Values estimated by a neural network for real and hypothetical materials (not calculations):

[ML-DFT-r2SCAN] Sr₄La₂Ga₆Ir₂Pt (Cmmm): absorption cross section per unit volume of a small sphere in water from 400 to 700 nm = 21.3 μm²/μm³
[ML-DFT-r2SCAN] LaGaAl₂ (I4₁/amd): absorption cross section per unit volume of a small sphere in water from 400 to 700 nm = 12.5 μm²/μm³
[ML-DFT-r2SCAN] Lu₃Cu₄Pt₄ (Immm): absorption cross section per unit volume of a small sphere in water from 400 to 700 nm = 16.6 μm²/μm³
[ML-DFT-r2SCAN] HfRhIrCu (Pmmm): absorption cross section per unit volume of a small sphere in water from 400 to 700 nm = 7.88 μm²/μm³
[ML-DFT-r2SCAN] Mg₆RhBi₂ (Immm): absorption cross section per unit volume of a small sphere in water from 400 to 700 nm = 11.9 μm²/μm³
[ML-DFT-r2SCAN] Sc2Sb3Ga (R-3m): absorption cross section per unit volume of a small sphere in water from 400 to 700 nm = 11.5 μm²/μm³
[ML-DFT-r2SCAN] LaIrAs2 (Cmcm): absorption cross section per unit volume of a small sphere in water from 400 to 700 nm = 14.6 μm²/μm³
[ML-DFT-r2SCAN] Mg3Cu2IrIn3 (Cmcm): absorption cross section per unit volume of a small sphere in water from 400 to 700 nm = 15.0 μm²/μm³
[ML-DFT-r2SCAN] YIn2CoSi (P4/mmm): absorption cross section per unit volume of a small sphere in water from 400 to 700 nm = 11.4 μm²/μm³
[ML-DFT-r2SCAN] Zr₂HgAgN (P4/mmm): absorption cross section per unit volume of a small sphere in water from 400 to 700 nm = 15.4 μm²/μm³
[ML-DFT-r2SCAN] LaMg₂ZnSi (I4mm): absorption cross section per unit volume of a small sphere in water from 400 to 700 nm = 16.1 μm²/μm³
[ML-DFT-r2SCAN] Y2Ru3Ga (R-3m): absorption cross section per unit volume of a small sphere in water from 400 to 700 nm = 14.6 μm²/μm³
[ML-DFT-r2SCAN] Li₆Ti₆In₃Cu₄ (R3): absorption cross section per unit volume of a small sphere in water from 400 to 700 nm = 17.3 μm²/μm³
[ML-DFT-r2SCAN] Fe₇InSb₂C₂ (I4/mmm): absorption cross section per unit volume of a small sphere in water from 400 to 700 nm = 14.8 μm²/μm³
[ML-DFT-r2SCAN] CuPt₃Sb (Cmcm): absorption cross section per unit volume of a small sphere in water from 400 to 700 nm = 16.5 μm²/μm³
[ML-DFT-r2SCAN] ScCuPd (Imma): absorption cross section per unit volume of a small sphere in water from 400 to 700 nm = 18.2 μm²/μm³